Na8Np3Fe2Ge3S16 in P1 by ML-r2SCAN+rVV10 → hole mass 13.5 m_e